Machine-learning estimates, not calculations

Calculations on Fm-3m Al(100) on Fd-3m CoCr2O4(100) with ML-estimated r2SCAN+rVV10 (remark: this method failed a lab check: work of separation) yield a work of separation of 2.61 J/m².
Calculations on TaSi₂(0001) covered by TiAl(001) with ML-estimated r2SCAN+rVV10 yield a work of separation of 4.89 J/m².
Calculations on BaAgP(101̄0) covered by YB₂(101̄1) with ML-estimated r2SCAN+rVV10 (remark: this method failed a lab check: work of separation) yield a work of separation of 1.15 J/m².
Calculations on Pm-3m MgAg(110) on Fd-3m Ag2MoO4(110) with ML-estimated r2SCAN+rVV10 (remark: this method failed a lab check: work of separation) yield a work of separation of 2.09 J/m².